Rough figures, taken from calculations and perturbed at random

We ran approximate r2SCAN on cobalt hopping via vacancies in TaN [P-6m2] (WC-type, on Ta's site, paired with a vacancy of Ta) and found that its activation energy for migration (within the (0 0 1) plane) is 2.21 eV.
When Sn atom at an interstitial site, q = +2 in ZnTe (zinc-blende) is calculated with approximate r2SCAN, the hopping barrier for long-range diffusion (in all three dimensions) is 0.8 eV.